Crystal & Theory & Remark & Effective workfunction Φ_eff [eV] \\
\hline
Cr3Ti gate electrode on a-HfO2 & ML-r²SCAN & a learned potential made the glass; this method failed a lab check & 3.76 \\
Cu3Mo on amorphous Al2O3 & ML-r²SCAN & a learned potential made the glass; this method failed a lab check & 4.04 \\